Machine-learning estimates, not calculations

Calculations on the Ge_O substitutional defect with the Ti_Ge substitutional defect as its nearest neighbour in quartz-type GeO2 with ML-estimated HSE06 yield an energy gain upon Ge_O(+2) + Ti_Ge(0) → Ge_O–Ti_Ge(+2) of 0.83 eV.